Rough figures, taken from calculations and perturbed at random

At the approximate hybrid DFT (HSE06) level, N on O's site next to Y on Hf's site in HfO2 (Pca21) (remark: N_O–Y_Hf(+4) has rearranged away from the named sites; N_O–Y_Hf(+4) may not be converged; the host may rearrange around N_O(+5); N_O(+5) may not be converged) shows a binding energy (positive if they attract) (N_O(+5) + Y_Hf(-1) → N_O–Y_Hf(+4)) of 1.11 eV.

According to approximate hybrid DFT (HSE06), substitutional As paired with substitutional N in C (carbon) (Fd-3m) has a binding energy (positive if they attract) (Fermi level at mid-gap) of -0.46 eV.

According to approximate hybrid DFT (HSE06), a Te substitutional on Sb paired with an interstitial H atom in cubic gallium antimonide (remark: the host may rearrange around Te_Sb–H_i(0); the host may rearrange around H_i(-1)) has a binding energy (positive if they attract) (Te_Sb(+1) + H_i(-1) → Te_Sb–H_i(0)) of 0.55 eV.

At the approximate hybrid DFT (HSE06) level, N on Se's site next to N on Se's site in zinc-blende ZnSe (F-43m) shows a binding energy (positive if they attract) (N_Se(-1) + N_Se(-1) + 5 h⁺ → N_Se–N_Se(+3)) of 3.5 eV.